Neural-network predictions for possibly hypothetical materials (not calculations)

| Crystal | Method | Interfacial energy [J/m^2] |
|---|---|---|
| PtSb contact to β-Ga₂O₃(100) | ML-r²SCAN | 1.3 |
| Hf2Ga3 on GaN(000-1) | ML-r²SCAN | 0.3 |
| VN on CdS(10-10) | ML-r²SCAN | 0.6 |
| La₄Rh₃ contact to c-BN(110) | ML-r²SCAN | 2.8 |
| Nb3Pt on AlN(10-10) | ML-r²SCAN | 2.3 |
| Er₃Si₅ contact to GaN(101̄0) | ML-r²SCAN | 0.1 |
| PdSi on In2AsP(001) | ML-r²SCAN | 0.6 |
| YGa contact to diamond(110) | ML-r²SCAN | 3.6 |
| Ni4B3 on CdZnTe2(001) | ML-r²SCAN | 1.3 |
| Nb₂AlC contact to Si(110), with interfacial Ca | ML-r²SCAN | 0.2 |
| CuAl2 on O-terminated diamond(110) | ML-r²SCAN | -3.8 |
| HfNi₂Si₂ contact to Si(110) | ML-r²SCAN | 1.3 |
| Pd5B2 on GaP(001) | ML-r²SCAN | 0.6 |
| HfGa₃ contact to InAs(001) | ML-r²SCAN | 0.8 |
| MgCu₂ contact to ZnSe(001) | ML-r²SCAN | 0.0 |
| HfSn contact to SiGe(001) | ML-r²SCAN | 0.5 |
| ZrPt3 on AlN(10-10) | ML-r²SCAN | 2.1 |
| ScAu contact to GaAs(001) | ML-r²SCAN | 0.0 |
| NbGa₃ contact to GaSb(001) | ML-r²SCAN | 1.1 |
| Be₅Au contact to AlGaN₂(0001̄) | ML-r²SCAN | -0.8 |
| ScB12 on Ge(001) | ML-r²SCAN | 1.5 |
| ZrMo₂ contact to InAlP₂(110) | ML-r²SCAN | 0.0 |
| RhSi contact to GaP(110) | ML-r²SCAN | 1.3 |
| Pd2Ge on α-Ga2O3(0001) | ML-r²SCAN | 1.7 |
| VAu2 on Cd2SeTe(110) | ML-r²SCAN | 0.7 |
| Sc2Sb on SiGe(001) | ML-r²SCAN | 0.0 |
| Ni₂In contact to ZnS(110) | ML-r²SCAN | 0.5 |
| ScPd contact to Ge(001) | ML-r²SCAN | 0.2 |
| IrGe contact to O-terminated diamond(001) | ML-r²SCAN | -0.8 |
| NiGa contact to Si(001), with interfacial Zn | ML-r²SCAN | 0.7 |
| V₃Rh contact to c-BN(110) | ML-r²SCAN | 3.6 |
| Ti₂N contact to AlN(0001) | ML-r²SCAN | 1.5 |